Estimates for ideal, clean interfaces

At the surrogate r²SCAN+rVV10 level, SnSe(100) (Pnma) covered by orthorhombic WTe<sub>2</sub>(001) (remark: this method failed a lab check: work of separation) shows a work of separation of 0.35 J/m².
At the surrogate r²SCAN+rVV10 level, B-ended MgB<sub>2</sub>(0001) covered by Rh(111) (remark: this method has passed no lab check, and failed one on pairs that react) shows a work of separation of 5.35 J/m².
According to surrogate r²SCAN+rVV10, HfN(001) covered by Pt(111) (remark: this method has passed no lab check, and failed one on pairs that react) has a work of separation of 4.55 J/m².
According to surrogate r²SCAN+rVV10, Y<sub>2</sub>Si<sub>2</sub>O<sub>7</sub>(111) covered by Rh(001) (remark: this method failed a lab check: a work of adhesion's change between two substrates) has a work of separation of 1.11 J/m².
At the surrogate r²SCAN+rVV10 level, Pm-3m HoTl(111) on Pm-3m LaPd3(111) shows a work of separation of 2.35 J/m².
At the surrogate r²SCAN+rVV10 level, Na(110) on LiGaO2(100) (β-NaFeO2 structure) (remark: this method failed a lab check: a work of adhesion's change between two substrates) shows a work of separation of 1.47 J/m².
According to surrogate r²SCAN+rVV10, Pm-3m LaZn(100) on P-421c Pd4Se(110) has a work of separation of 4.06 J/m².
According to surrogate r²SCAN+rVV10, cubic BaO(100) covered by orthorhombic SiS<sub>2</sub>(010) has a work of separation of 0.24 J/m².
According to surrogate r²SCAN+rVV10, cubic BeS(111)B covered by InSe(0001) (P6<sub>3</sub>/mmc) has a work of separation of 0.37 J/m².
According to surrogate r²SCAN+rVV10, rutile-type IrO<sub>2</sub>(110) covered by hexagonal Ta<sub>2</sub>AlC(0001) has a work of separation of 5.05 J/m².
At the surrogate r²SCAN+rVV10 level, hexagonal Be(10-10) covered by tetragonal Ta<sub>2</sub>Ni(110) shows a work of separation of 4.46 J/m².
According to surrogate r²SCAN+rVV10, P-421c Pd4S(110) on Pm-3m NbO(100) has a work of separation of 3.85 J/m².
According to surrogate r²SCAN+rVV10, cubic KZnF<sub>3</sub>(100) covered by tetragonal Sr<sub>2</sub>TiO<sub>4</sub>(001) has a work of separation of 2.13 J/m².
At the surrogate r²SCAN+rVV10 level, cubic CdS(111)B covered by B2 TbZn(111) (remark: this method failed a lab check: work of separation) shows a work of separation of 2.89 J/m².
According to surrogate r²SCAN+rVV10, orthorhombic ZrSi(001) covered by orthorhombic Pd<sub>3</sub>S(111) has a work of separation of 4.06 J/m².
According to surrogate r²SCAN+rVV10, cubic Mo<sub>3</sub>Ga(110) covered by D0a Cu<sub>3</sub>Al(100) has a work of separation of 4.26 J/m².